Estimates, from a fitted model

# ML-estimated bulk modulus [GPa]; ML-estimated hardness [HV]; ML-estimated melting temperature [K]
NbNiPZr is 188, 1062, 2071
Co16Y5 is 119, 519, 1462
dysprosium diselenide (DySe2) is 81, 257, 1799
FeSb2.55S0.45 is 84, 400, 1056
Ba0.2K0.8SbO3 is 104, 483, 1548
Co5CrSc2B2 is 201, 1252, 1655
Pd2Ca5 is 33.2, 151, 945
Zn0.67Pt1.33 (Pm-3m) is 214, 340, 1567
WPbCo6Zr6O25 is 178, 952, 1788
Rb4Co24 is 90, 289, 1317
V4LaSe8 is 83, 386, 1528
Fe2Ge is 155, 486, 1242
platinous bromide (PtBr2) is 18.6, 97, 677
ErNbO6Sr2 is 144, 786, 2673
Ca1.71Mn0.29C2O6 is 85, 282, 1276
Ti0.982Mo0.0012Nb0.1168Al0.9 is 114, 477, 1776
Nb2ZrS7 is 38.3, 263, 1456
AgGaSe0.8Te1.2 is 45.8, 193, 1033
AlBS3 is 48.4, 454, 1031
NbBe12 (I4/mmm) is 133, 1369, 1975
CaBe3O4 is 139, 1033, 1973
Co2.77Zn0.23O4 is 229, 1353, 1768
TiGe is 135, 856, 1821
GdRh2P2 is 155, 648, 1940